Surrogate-model predictions

| Formula | Symmetry | System | Theory | Remark | Result |
|---|---|---|---|---|---|
| monoclinic HfO2 | - | nearest-neighbour configuration of a single W atom replacing Hf and C on the O sublattice | estimated HSE06 | - | energy lowering upon pairing, C_O(+4) + W_Hf(+2) → C_O–W_Hf(+6) -0.85 eV |
| α-Al2O3 | - | interstitial Mn beside C substituting for Al | estimated HSE06 | - | association energy for C_Al(+1) + Mn_i(+1) → C_Al–Mn_i(+2) 2.1 eV |
| h-BN | P63/mmc | N on B's site next to P on N's site | surrogate HSE06 | - | binding energy of the pair in charge state 0 2.86 eV |
| alpha-quartz SiO2 | P3221 | Nb_Si-O_i complex | ML-HSE06 | shallow levels aren't counted | transition level above valence band (+2/+1) 0.02 eV |
| diamond cubic Si | Fd-3m | Cu_i-Fe_i complex | estimated HSE06 | - | stabilization energy of the pair in Cu_i(+1) + Fe_i(0) → Cu_i–Fe_i(+1) 0.31 eV |
| zinc-blende cadmium(II) telluride | F-43m, #216 | interstitial vanadium diffusion, +3 charge state | estimated DFT-r2SCAN | - | migration barrier 1.04 eV |
| 3C-SiC | F-43m | single Be atom replacing Si next to a single In atom replacing C | surrogate HSE06 | - | binding energy of the neutral pair 3.68 eV |
| ZrO2 | P21/c | Zn_Zr bound to a nearest-neighbour Zr vacancy in charge state -6, monoclinic | surrogate HSE06 | - | rate-limiting migration barrier 2.15 eV |